Machine-learning estimates, not calculations

| crystal | space group | case | method | remark | result |
|---|---|---|---|---|---|
| monoclinic hafnium oxide | - | Ta_Hf-Nb_Hf complex | surrogate hybrid DFT (HSE06) | shallow levels aren't counted | (+/0) level relative to the valence band maximum 4.25 eV |
| m-zirconia | - | W_Zr-Sr_Zr complex | ML-estimated hybrid DFT (HSE06) | shallow levels aren't counted | (3+/2+) level relative to the valence band maximum 0.27 eV |
| α-alumina | - | C_i-Mg_Al complex | ML-estimated hybrid DFT (HSE06) | shallow levels aren't counted | (2-/3-) level relative to the valence band maximum 5.95 eV |
| diamond cubic Si | Fd-3m | B on Si's site next to Ga on Si's site | ML-estimated hybrid DFT (HSE06) | shallow levels aren't counted | (0/-) level relative to the valence band maximum 0.21 eV |